Surrogate-model predictions

* I-42m NiSi3P4 (100) on Fm-3m KF (100): surrogate r²SCAN+rVV10 work of separation 0.22 J/m²
* Fm-3m Co2FeSi (111) on Pm-3m LiTl (110): surrogate r²SCAN+rVV10 work of separation 2.43 J/m²
* P63/mmc MnSb(10-10) on R-3c Al2O3(0001): surrogate r²SCAN+rVV10 (remark: this method failed a lab check: work of separation) work of separation 0.51 J/m²
* P63/mmc Pm (0001) on Pm-3m ZrRh3 (111): surrogate r²SCAN+rVV10 work of separation 3.65 J/m²
* R-3m LiCoO2 (0001) on Fm-3m PbSe (111): surrogate r²SCAN+rVV10 work of separation 0.84 J/m²
* Fm-3m HoTe (100) on I4/mmm Ba2SnO4 (001): surrogate r²SCAN+rVV10 (remark: this method failed a lab check: work of separation) work of separation 1.09 J/m²
* Be (0001) deposited on Ta2Si (112) (CuAl2 structure): surrogate r²SCAN+rVV10 (remark: this method has passed no lab check, and failed one on pairs that react) work of separation 3.35 J/m²
* I4/mcm Zr2Si(211) on P4/mmm TiAlN2(001) [rock salt (100)]: surrogate r²SCAN+rVV10 work of separation 2.62 J/m²
* Im-3m Ir3Ge7 (100) on P-4m2 InGaSb2 (001) [zincblende (100)]: surrogate r²SCAN+rVV10 (remark: this method failed a lab check: work of separation) work of separation 1.47 J/m²
* Pm-3m HoRh (110) on Ibam Ti6Ge5 (011): surrogate r²SCAN+rVV10 work of separation 2.86 J/m²
* P63/mmc LiNbO2 (0001) on Immm Na2PtO2 (011): surrogate r²SCAN+rVV10 work of separation 1.84 J/m²
* P6222 TaGe2(10-11) on Cmcm LaRh(001): surrogate r²SCAN+rVV10 work of separation 2.68 J/m²
* Cmmm Nb5B6(010) on I4/mmm In(001): surrogate r²SCAN+rVV10 work of separation 3.34 J/m²
* Fm-3m Pt (111) on P42/mnm Bi2MgO6 (101): surrogate r²SCAN+rVV10 (remark: this method failed a lab check: work of separation) work of separation 2.63 J/m²
* P63/mcm Zr5Si3 (10-10) on Pm-3m ZrRu (110): surrogate r²SCAN+rVV10 work of separation 4.35 J/m²
* Os (0001) deposited on SrO-ended SrTiO3 (001) (cubic perovskite structure): surrogate r²SCAN+rVV10 (remark: this method failed a lab check: a work of adhesion's change between two substrates) work of separation 0.78 J/m²
* Fm-3m GdSb (100) on P63/mmc Hf2S (10-10): surrogate r²SCAN+rVV10 work of separation 2.05 J/m²
* Im-3m W (110) on Pm-3m LuMg (100): surrogate r²SCAN+rVV10 work of separation 3.52 J/m²
* Im-3m Nb (110) on Fm-3m Li2O (111): surrogate r²SCAN+rVV10 (remark: this method failed a lab check: work of separation) work of separation 0.62 J/m²
* P63/mmc Ti (10-10) on Fm-3m Al (100): surrogate r²SCAN+rVV10 work of separation 3.67 J/m²
* P63mc MoN (10-10) on Pa-3 RuS2 (100): surrogate r²SCAN+rVV10 (remark: this method failed a lab check: work of separation) work of separation 1.81 J/m²
* Pm-3m MgAu (111) on I4/mmm Pt2Si (101): surrogate r²SCAN+rVV10 work of separation 2.29 J/m²
* P6/mmm LaZn5 (10-10) on Cmc21 Bi2GeO5 (100): surrogate r²SCAN+rVV10 (remark: this method failed a lab check: work of separation) work of separation 2.29 J/m²
* Fd-3m PrMg2(110) on Pnma ZrPtGe(100): surrogate r²SCAN+rVV10 work of separation 2.93 J/m²
* Pnma SnS (100) on R-3m SrNiF6 (11-20): surrogate r²SCAN+rVV10 work of separation 1.01 J/m²
* I41md NbP(001) on I4/mmm OsAl2(001): surrogate r²SCAN+rVV10 (remark: this method failed a lab check: work of separation) work of separation 3.63 J/m²
* P-6m2 LiPd (10-10) on Fd-3m Si (100): surrogate r²SCAN+rVV10 (remark: this method failed a lab check: work of separation) work of separation 3.12 J/m²
* Fm-3m Rh2P (111) on Fm-3m LaH2 (111): surrogate r²SCAN+rVV10 work of separation 2.88 J/m²
* Pnma SrCO3(101) on I-42m NiSi3P4(100): surrogate r²SCAN+rVV10 work of separation 0.64 J/m²
* Fm-3m Pt (111) on R-3 ZnPdF6 (0001): surrogate r²SCAN+rVV10 (remark: this method failed a lab check: work of separation) work of separation 1.64 J/m²
* I-4 Ni3P(100) on P-3m1 HfS2(0001): surrogate r²SCAN+rVV10 (remark: this method failed a lab check: work of separation) work of separation 1.06 J/m²
* Fm-3m Pb (110) on Fd-3m ZnFe2O4 (110): surrogate r²SCAN+rVV10 (remark: this method failed a lab check: work of separation) work of separation 1.16 J/m²